amorphous P64Ti36 oxynitride with 27% N
functional: ML-r2SCAN+rVV10
remark: a learned potential made the glass
energy of formation ΔE_f: -2.29 eV per atom

In3Hg(210) in Pm-3m, #221
functional: ML-r2SCAN meta-GGA
work function Φ: 3.99 eV

orthorhombic Ag3Sn(100)/tetragonal NbAs(001) interface
functional: ML-r2SCAN+rVV10
remark: this method failed a lab check
interfacial work of separation: 3.11 J m⁻²

Na6MgBr8 in Fm-3m, #225
functional: ML-r2SCAN+rVV10
average electron effective mass: 0.34 m_0